# ML estimates for materials that may not exist

Within ML-r2SCAN shifted to the HSE06 gap, monoclinic Cs5KTi2O7 (Pc) is found to have an Abbe number of 35.3.
trigonal K3NaTc2O9 (P-3m1) was studied in ML-r2SCAN shifted to the HSE06 gap, where its Abbe number equals 6.9.
rhombohedral Rb2PbCr2O8 (R-3m) was studied in ML-r2SCAN shifted to the HSE06 gap, where its Abbe number equals 16.0.
BaIBr (Cmc21) was studied in ML-r2SCAN+rVV10 shifted to the HSE06 gap, where its Abbe number equals 27.7.
Within ML-r2SCAN+rVV10 shifted to the HSE06 gap, monoclinic Ge10F7Br5O2 (P2/c) is found to have an Abbe number of 12.4.
monoclinic Ba2Nb2O7 (C2) was studied in ML-r2SCAN shifted to the HSE06 gap, where its Abbe number equals 32.1.
Within ML-r2SCAN shifted to the HSE06 gap, monoclinic CsSrVO4 (P21/m) is found to have an Abbe number of 34.9.
cubic Rb8Cl7F (Fm-3m) was studied in ML-r2SCAN+rVV10 shifted to the HSE06 gap, where its Abbe number equals 52.2.
AlCl3 (C2/m) was studied in ML-r2SCAN+rVV10 shifted to the HSE06 gap, where its Abbe number equals 51.1.
monoclinic Sr3Cu3(AsO4)4 (C2) was studied in ML-r2SCAN shifted to the HSE06 gap, where its Abbe number equals 33.0.
tetragonal Rb2KHfOF5 (I4mm) was studied in ML-r2SCAN shifted to the HSE06 gap, where its Abbe number equals 69.
Within ML-r2SCAN shifted to the HSE06 gap, tetragonal BaMg3GeN4 (I41/a) is found to have an Abbe number of 18.9.
monoclinic C3H4N4Li2O7 (C2/c) was studied in ML-r2SCAN+rVV10 shifted to the HSE06 gap, where its Abbe number equals 14.3.
Within ML-r2SCAN shifted to the HSE06 gap, K2PtUO6 (Fm-3m) is found to have an Abbe number of 8.6.
Within ML-r2SCAN+rVV10 shifted to the HSE06 gap, monoclinic O8H4N8 (P21) is found to have an Abbe number of 19.4.
Within ML-r2SCAN+rVV10 shifted to the HSE06 gap, monoclinic Se10H6F4O4 (P21/c) is found to have an Abbe number of 7.8.
Within ML-r2SCAN shifted to the HSE06 gap, K12In3GaF24 (Pmn21) is found to have an Abbe number of 91.
Within ML-r2SCAN+rVV10 shifted to the HSE06 gap, triclinic P8H26Cl6O4S4Te (P-1) is found to have an Abbe number of 20.1.
monoclinic Cs2Na2ZrO4 (C2/m) was studied in ML-r2SCAN shifted to the HSE06 gap, where its Abbe number equals 34.6.
orthorhombic RbAlSe2 (Fddd) was studied in ML-r2SCAN+rVV10 shifted to the HSE06 gap, where its Abbe number equals 20.8.
tetragonal ordered Ba0.25Ca0.75S (P4/mmm) was studied in ML-r2SCAN shifted to the HSE06 gap, where its Abbe number equals 16.7.
cubic Mg24HgZn7O32 (Pm-3m) was studied in ML-r2SCAN shifted to the HSE06 gap, where its Abbe number equals 40.8.
Within ML-r2SCAN shifted to the HSE06 gap, orthorhombic Ti13W2O32 (Fmmm) is found to have an Abbe number of 15.5.
Within ML-r2SCAN+U shifted to the HSE06 gap, monoclinic NH4TiHfP2O8(OH) (P21/c) is found to have an Abbe number of 33.2.
monoclinic Li3SmP2S8 (P21/c) was studied in ML-r2SCAN+rVV10 shifted to the HSE06 gap, where its Abbe number equals 19.0.
Within ML-r2SCAN+rVV10 shifted to the HSE06 gap, orthorhombic Sr(NH3)2(BH4)2 (Pbcn) is found to have an Abbe number of 53.5.
orthorhombic InHfF5 (Immm) was studied in ML-r2SCAN+rVV10 shifted to the HSE06 gap, where its Abbe number equals 28.3.
Within ML-r2SCAN+rVV10 shifted to the HSE06 gap, monoclinic Ag2P2S6 (P21/c) is found to have an Abbe number of 13.1.
Within ML-r2SCAN shifted to the HSE06 gap, trigonal LiGaAsH (P3m1) is found to have an Abbe number of 8.4.
monoclinic SrCa2CoF8 (P2/m) was studied in ML-r2SCAN+U shifted to the HSE06 gap, where its Abbe number equals 88.
Within ML-r2SCAN shifted to the HSE06 gap, tetragonal TlNaCaF6 (P42nm) is found to have an Abbe number of 54.4.
C13H18N2Te2S (P-1) was studied in ML-r2SCAN+rVV10 shifted to the HSE06 gap, where its Abbe number equals 9.0.